Properties predicted by machine learning for real and hypothetical materials (not first-principles results).

formula  space group  system  theory  remark  result
RbNaSe2O7  P-1, no. 2  -  ML-r2SCAN  without LO-TO splitting  highest zone-center phonon 962 cm⁻¹
ruthenium scandium carbide RuSc5C6  C2/m, no. 12  (131) surface plane  ML-RPBE  -  adsorption energy of N by RPBE -1.21 eV
tantalum vanadium zinc oxide Ta3V3Zn2O12  I4/mcm, no. 140  migration of the Zn interstitial, ion charge: 1, path: the easiest  ML-HSE06 on a learned potential's paths  -  migration barrier 0.53 eV
As in the Au matrix (T = 550 K)  -  -  ML-r2SCAN  -  free energy of segregation to grain boundaries -0.39 eV
Sr3Cr2O6  I4/mmm  at 300 K  ML-r²SCAN+U  -  isotopically pure lattice thermal conductivity 6.0 W/(m K)
strontium hafnium oxide SrHfO3  Pnma, no. 62  Hf–Sr antisite pair, charge: 0  ML-r2SCAN  -  energy to exchange two nearby atoms 4.48 eV
InCa on amorphous ZrO2  -  -  ML-r2SCAN  a learned potential made the glass; this method failed a lab check  effective work function 3.54 eV
gallium titanium vanadium oxide Ga7Ti2V7O32  I4/m, no. 87  -  ML-r2SCAN  -  electron effective mass 4.5 electron masses
SrNbAlHg  P3m1  -  ML-r2SCAN  -  bulk modulus 58 GPa
cubic BaO(100) on cubic BaSnO3(110), fit 2  -  -  ML-r²SCAN+rVV10  this method failed a lab check  work of separation 0.61 J/m²
C14H26P2O8  C2, no. 5  -  ML-r²SCAN+rVV10  -  electron effective mass 3.9 electron masses
CaAl2P2Te  R3m, no. 160  Al-on-Ca antisite defect (Al_Ca)  ML-HSE06  further charges may be stable  transition level above valence band (0/-1) 1.13 eV
Ba(110) on LaAlO3(11−20) (rhombohedral perovskite type)  -  -  ML-r²SCAN+rVV10 with HSE06 band edges  -  electron barrier 0.69 eV
Hf3Rh5 on 4H-SiC(0001)  -  -  ML-r²SCAN with HSE06 band edges  this method failed a lab check  electron barrier 1.40 eV
Cs3Mg3Te6As3S4  Pmc21, no. 26  -  ML-r²SCAN+rVV10  -  formation energy -0.83 eV per atom
K-Fe compound KFe13  Fm-3c, no. 226  -  ML-r2SCAN  -  bulk modulus 111 GPa